Rough figures, taken from calculations and perturbed at random

| Compound | System | Method | Transition level above valence band (0/-1) [eV] |
|---|---|---|---|
| low quartz (silica) | F replacing O next to Mg replacing Si | approximate HSE | 1.87 |